Task: estimate the ML-r²SCAN result for TaAu3Zn2 (P4/mmm, no. 123).
Answer: plasma energy 6.89 eV

Task: estimate the ML-r2SCAN+rVV10 result for Sn3As4 (R-3m, no. 166).
Answer: plasma energy 3.59 eV